A fitted model's guesses for real and hypothetical materials (not first-principles results):

- a-Lu$_{2}$O$_{3}$ gate dielectric on single-layer MoSe$_{2}$: ML-r2SCAN with hybrid band edges (remark: a learned potential made the glass; this method failed a lab check) electron barrier 2.72 eV